Approximate values: calculated results with some random noise added.

With exchange and correlation described by approximate r²SCAN, the highest saddle-point energy for solute jumps for Si-vacancy-assisted migration of Si-site B in NiSi (Pnma, orthorhombic, orthorhombic) is 0.2 eV.
Estimated E(+3/+1) - E$_{VBM}$ for the complex formed by a substitutional C impurity at the O site and a H interstitial in ordered Hf$_{0.5}$Zr$_{0.5}$O$_{2}$ (Pc, monoclinic, an ordered alloy) (approximate HSE06): about 3.08 eV.
What does approximate r²SCAN+rVV10 with HSE06 band edges give for the Schottky barrier height for electrons of the Sn(100)/sinoite-type Si$_{2}$N$_{2}$O(010) interface? about 3.73 eV.
Turning to the complex formed by a substitutional O impurity at the N site and a substitutional S impurity at the N site in wurtzite AlN, the approximate r²SCAN lowest total energy found for defects 4.37 Å apart minus that of the nearest pair in the +2 charge state amounts to -0.1 eV.
[approximate r²SCAN] The E(−2/−3) - E$_{VBM}$ for the complex formed by a substitutional B impurity at the C site and a substitutional Be impurity at the Si site in 4H-SiC (remark: B_C–Be_Si can rearrange into a lower defect) is about 2.88 eV.
The approximate HSE06 prediction for the pairing energy (neutral defects, positive if bound) of Sn on Si's site next to a vacancy of Si in alpha-quartz SiO2 (P3221) (remark: Sn_Si–v_Si(0) may not be converged; Sn_Si–v_Si can rearrange into a lower defect) is about 1.42 eV.
System: a Σ13(510) grain boundary in Mo with substitutional O at the loose site; functional: approximate r²SCAN; per-defect segregation energy: about -1.2 eV.
